Surrogate-model predictions

| compound | functional | remark | ideal work of separation [J m-2] |
|---|---|---|---|
| SnTe(100) (Fm-3m) deposited on PbClF(001) (P4/nmm) | ML-r2SCAN+rVV10 | - | 0.24 |
| Ca3BN3(110) (P4/mmm) deposited on TlF(100) (Pbcm) | ML-r2SCAN+rVV10 | - | 0.41 |
| Nb3Sn(111) (Pm-3n) deposited on La2O3(0001) (P-3m1) | ML-r2SCAN+rVV10 | this method failed a lab check: work of separation | 1.84 |
| Fe(110) (Im-3m) deposited on Sr2NBr(10-14) (R-3m) | ML-r2SCAN+rVV10 | this method failed a lab check: work of separation | 0.9 |
| Pt(111) on NbN(110) (rock salt structure) | ML-r2SCAN+rVV10 | this method has passed no lab check, and failed one on pairs that react | 4.32 |
| Ir2P(111) (Fm-3m) deposited on Li2S(110) (Fm-3m) | ML-r2SCAN+rVV10 | this method failed a lab check: work of separation | 1.18 |
| KAs(001) (P212121) deposited on P(010) (Cmce) | ML-r2SCAN+rVV10 | - | 0.4 |
| R-3c NdAlO3(01-12) on Pcca BiGaO3(001) | ML-r2SCAN+rVV10 | - | 2.11 |
| LiBr(100) (Fm-3m) deposited on PtP2(100) (Pa-3) | ML-r2SCAN+rVV10 | - | 0.53 |
| Ti2AlC(0001) (P63/mmc) deposited on CdP2(100) (Pna21) | ML-r2SCAN+rVV10 | this method failed a lab check: work of separation | 2.56 |
| Cu(111) (Fm-3m) deposited on YP(100) (Fm-3m) | ML-r2SCAN+rVV10 | - | 1.74 |
| Au2O3(110) (Fdd2) deposited on RbF(100) (Fm-3m) | ML-r2SCAN+rVV10 | - | 0.99 |
| Y2C(0001) (R-3m) deposited on NiB(111) (Cmcm) | ML-r2SCAN+rVV10 | - | 3.45 |
| PrOI(001) (P4/nmm) deposited on Sr2In2O5(100) (Ima2) | ML-r2SCAN+rVV10 | - | 0.79 |
| Os(0001) on CaWO4(112) (scheelite structure) | ML-r2SCAN+rVV10 | this method failed a lab check: a work of adhesion's change between two substrates | 0.89 |
| SrAu2O4(100) (I41/a) deposited on GdVO4(110) (I41/amd) | ML-r2SCAN+rVV10 | - | 1.97 |
| I4/mcm Ni2B(101) on F-43m GaP(110) | ML-r2SCAN+rVV10 | this method failed a lab check: work of separation | 2.31 |
| P63/mmc Ta3AlC2(0001) on Pnma BeAl2O4(100) | ML-r2SCAN+rVV10 | this method failed a lab check: work of separation | 2.37 |
| Pd2B(010) (Pnnm) deposited on InBr(010) (Cmcm) | ML-r2SCAN+rVV10 | this method failed a lab check: work of separation | 1.09 |
| Fm-3m InTe(111) on Pm-3m ScRh3(100) | ML-r2SCAN+rVV10 | - | 2.73 |
| Cmce Ga(100) on I4/mmm NbPd3(101) | ML-r2SCAN+rVV10 | - | 3.52 |
| Mo(100) (Im-3m) deposited on TlSbTe2(10-14) (R-3m) | ML-r2SCAN+rVV10 | this method failed a lab check: work of separation | 3.2 |
| Zr3Te(110) (I-4) deposited on TbAs(100) (Fm-3m) | ML-r2SCAN+rVV10 | - | 2.53 |
| Cu(111)/YSi(111) interface | ML-r2SCAN+rVV10 | this method has passed no lab check, and failed one on pairs that react | 2.42 |